Approximate values from a learned model for materials that may not exist:

RhPt$_8$Au$_2$ [No. 12] by ML-r2SCAN → estimated band gap with SOC 0.00 eV